Cmcm Y3Ge4(001)/Pnma CaSc2O4(001) interface
functional: ML-r2SCAN+rVV10 with HSE06 band edges
remark: this method failed a lab check
electron barrier: 1.10 eV